Surrogate-model predictions (not calculations)

When ordered Mg₀.₄Cd₀.₆S in I4̄m2, no. 119 is calculated with ML-r2SCAN+rVV10, the shear modulus G is 17.8 GPa.
When a neutral Mo vacancy in Mo9NiSi6 in Cm (Mo-rich) is calculated with ML-r2SCAN, the E_f is 1.24 eV.
When amorphous Ge22Se78 is calculated with ML-r2SCAN+D3 (remark: a learned potential made the glass), the formation energy E_f is -0.10 eV/atom.
We ran ML-PBEsol on Ca₂Ti₅Ga₈AgRh₆ in Fdd2, no. 43 and found that its K0 is 130 GPa.
When K2Li3Gd2Cu3Te7 in P3 is calculated with ML-r2SCAN, the shear modulus G is 19.5 GPa.
We ran ML-r2SCAN with HSE06's shift on amorphous tungsten-silicon-tellurium-selenium (10 at.% W, 58 at.% Si, 17 at.% Te and 15 at.% Se) (remark: a learned potential made the glass; this method failed a lab check) and found that its predicted Tauc gap energy ET is 1.31 eV.
When Au(111)/rhombohedral CuAlO₂(112̄0) is calculated with ML-r2SCAN+rVV10 with HSE06 band edges (remark: this method failed a lab check), the Schottky barrier height for electrons is 2.26 eV.
We ran ML-r2SCAN+rVV10 on amorphous B58Si22Ti13P7 oxide (remark: a learned potential made the glass) and found that its modulus of elasticity in tension is 40.2 GPa.
We ran ML-HSE06 + spin-orbit coupling on AlAs/In₀.₅Ga₀.₅As₀.₁₈₇₅P₀.₈₁₂₅, (001) orientation, at the in-plane lattice constant of GaAs (remark: this method failed a lab check) and found that its valence band discontinuity ΔEv (positive if higher in the first layer) is -0.23 eV.
When amorphous Y₃₀.₄Si₉.₂Na₂.₁O₄₄.₉N₁₃.₄ is calculated with ML-r2SCAN with HSE06's shift (remark: a learned potential made the glass; this method failed a lab check), the predicted Tauc gap energy ET is 3.98 eV.
We ran ML-TASK on ordered NaIn₀.₅Al₀.₅Se₂ in I4̄2m, no. 121 and found that its predicted electronic band gap is 3.20 eV.
When CaGe₂O₅(100) grown on KNbO₃(010) is calculated with ML-r2SCAN+rVV10 with HSE06 band edges, the valence band discontinuity ΔEv (positive if higher in the film) is -0.42 eV.